Estimated by a model fitted to DFT

crystal; space group; system; functional; remark; result
4H-SiC; P63mc; Ba on Si's site next to interstitial O; ML-estimated HSE06; -; pair binding energy at total charge +2 1.49 eV
cuprite Cu2O; -; Br_O-F_O pair; ML-HSE06; -; binding energy of the pair in charge state +2 -0.34 eV
zinc-blende GaAs; -; Nb at a site normally held by Ga in the first coordination shell of one I atom in place of a host As atom; estimated HSE06; -; binding energy of the 0 complex 0.64 eV
HfZrO4; Pc; Lu substituting for Hf and Se on the O sublattice side by side, an ordered alloy; ML-predicted HSE06; -; binding energy for Lu_Hf(-1) + Se_O(-2) → Lu_Hf–Se_O(-3) 0.05 eV
zinc-blende AlAs; -; gallium atom occupying an aluminum site next to an arsenic vacancy; estimated HSE06; shallow levels aren't counted; distance of the 0/-1 level below the conduction band 0.74 eV
tetragonal SrTiO3; I4/mcm; Y on the Ti sublattice immediately neighbouring the Sr vacancy; ML-estimated HSE06; shallow levels aren't counted; -1/-3 ionization level above the VBM 0.76 eV
Y2O3; -; S_O + V_O complex with charge +2, bixbyite; surrogate HSE06; -; energy barrier for diffusion (excluding formation) 1.85 eV
θ-Al2O3; -; nearest-neighbor pair of Ta in place of one Al atom and substitutional N on the O sublattice; ML-estimated HSE06; -; binding energy with the Fermi level at the conduction band's bottom 0.14 eV
wurtzite ZnO; -; F occupying one O site and the Mn_i defect on neighbouring sites; ML-HSE06; shallow levels aren't counted; transition level above valence band (+4/+3) 0.14 eV
beta-Si3N4; -; S replacing a N atom next to Te replacing a N atom; surrogate HSE06; -; energy released by the reaction S_N(-1) + Te_N(+1) → S_N–Te_N(0) 1.08 eV
alpha-GaN; -; one Li atom in an interstitial position and a single Mo atom replacing Ga on neighbouring sites; surrogate HSE06; shallow levels aren't counted; transition level above valence band (+3/+2) 1.02 eV
HfO2; Pca21; C_O-F_i complex; surrogate HSE06; -; complex binding energy for total charge -1 1.29 eV
hexagonal La2O3; -; C on the La sublattice and one Y atom in place of a host La atom side by side; estimated HSE06; shallow levels aren't counted; distance of the -3/-5 level below the conduction band 0.94 eV
anatase TiO2; I41/amd; nearest-neighbor pair of a missing oxygen atom and a rhenium atom occupying a titanium site; ML-HSE06; shallow levels aren't counted; thermodynamic +4/+3 level above the valence band 2.77 eV
c-Si; -; complex of a vanadium substitutional and a vanadium substitutional; ML-predicted HSE; -; binding energy (positive if they attract) (Fermi level at mid-gap) 1.15 eV
bixbyite In2O3; -; Mo_In-Nb_In complex; ML-HSE06; -; binding energy (positive if they attract) (Fermi level at the host's own trapped hole's level) -1.69 eV
SnO2; P42/mnm; In interstitial with charge +1, rutile; ML-predicted r2SCAN; -; migration barrier 0.6 eV
zinc-blende InP; -; Be on In's site next to Li on In's site; ML-HSE06; shallow levels aren't counted; ε(-2/-3) referenced to the valence band edge 0.86 eV
c-BN; -; substitutional S on the N sublattice next to Sc on the B site; ML-estimated HSE06; -; binding energy (positive if they attract) (S_N(+1) + Sc_B(0) + e⁻ → S_N–Sc_B(0)) -0.21 eV
c-BAs; -; fluorine atom at an interstitial site beside oxygen on the arsenic site; ML-HSE06; -; energy lowering upon pairing, O_As(0) + F_i(-1) → O_As–F_i(-1) 1.24 eV
sinoite (Si2N2O); -; Be occupying one Si site next to Cl at a site normally held by O; ML-estimated HSE06; -; fixed-charge binding energy for Be_Si(-1) + Cl_O(+1) → Be_Si–Cl_O(0) 2.25 eV
fluorite CaF2; -; chlorine replacing a fluorine atom paired with an Y_Ca substitution; surrogate HSE06; -; neutral-state association energy 0.41 eV
ZnTe; F-43m; 0 state of diffusing Mn interstitials, zinc-blende; estimated r2SCAN; -; migration enthalpy 0.45 eV
ZrSiO4; I41/amd; La migration by the interstitial mechanism, zircon-type, charge +3; ML-predicted r2SCAN; -; activation energy for migration 1.35 eV